Surrogate-model predictions

compound; method; work of interfacial separation [J m-2]
tetragonal Zr2Si(001) on a fcc Rh(100) substrate; surrogate r2SCAN+rVV10; 5.42
R-3m RbLuO2(0001) on P-3m1 MgAl2C2(0001); surrogate r2SCAN+rVV10; 0.21
orthorhombic Co2Si(001) on a fcc Au(111) substrate; surrogate r2SCAN+rVV10; 2.88
L-Mg2NF(100) on a rhombohedral RbSmO2(10-14) substrate; surrogate r2SCAN+rVV10; 0.95